Machine-learning estimates, not calculations

{"formula": "hexagonal GaN", "case": "La in place of one Ga atom paired with Si at a Ga site", "xc": "ML-HSE06", "pair binding energy at total charge +1 [eV]": 0.21}
{"formula": "bixbyite Y2O3", "case": "Ga_Y substitutional defect directly beside Ge occupying one Y site", "xc": "ML-HSE06", "binding energy with pair and constituents neutral [eV]": 0.5}
{"formula": "2H-WSe2", "sg": "P63/mmc", "case": "Sr at a W site beside P in place of one Se atom", "xc": "ML-estimated HSE06", "complex binding energy, P_Se(0) + Sr_W(+1) → P_Se–Sr_W(+1) [eV]": 0.96}
{"formula": "4H-SiC", "sg": "P63mc", "case": "nearest-neighbor pair of substitutional Se on the Si sublattice and F at a C site", "xc": "surrogate HSE06", "binding energy (positive if they attract) (F_C(-1) + Se_Si(0) → F_C–Se_Si(-1)) [eV]": 2.96}
{"formula": "quartz-type GeO2", "case": "Al on Ge's site next to Na on Ge's site", "xc": "estimated HSE06", "binding energy with pair and constituents neutral [eV]": 1.74}
{"formula": "beta-Ga2O3", "sg": "C2/m", "case": "P occupying one O site and Ti occupying one Ga site side by side", "xc": "ML-predicted HSE06", "binding energy (Fermi level at the host's own trapped hole's level) [eV]": -1.42}
{"formula": "diamond (C)", "case": "interstitial Co next to interstitial Ni", "xc": "ML-estimated HSE06", "binding energy associated with Co_i(+1) + Ni_i(0) → Co_i–Ni_i(+1) [eV]": 0.65}
{"formula": "rutile TiO2", "case": "Li_Ti-V_Ti pair", "xc": "ML-estimated HSE06", "binding energy for Li_Ti(-3) + v_Ti(-4) → Li_Ti–v_Ti(-7) [eV]": -0.69}
{"formula": "germanium", "case": "S_Ge-Li_i complex", "xc": "ML-predicted HSE06", "equilibrium binding energy at mid-gap [eV]": 0.53}
{"formula": "m-HfO2", "case": "nearest-neighbour configuration of the In-on-Hf substitution and an interstitial N atom", "xc": "surrogate HSE06", "binding energy (positive if they attract) (In_Hf(0) + N_i(+3) → In_Hf–N_i(+3)) [eV]": 0.9}
{"formula": "α-quartz SiO2", "case": "arsenic in place of one silicon atom next to an extra, interstitial chromium atom", "xc": "estimated HSE06", "charge-neutral pair binding energy [eV]": 2.95}
{"formula": "zinc-blende CdTe", "case": "Nb on the Cd sublattice next to one O atom in place of a host Te atom", "xc": "estimated HSE06", "Fermi-level-dependent binding energy at the valence band's top [eV]": 0.2}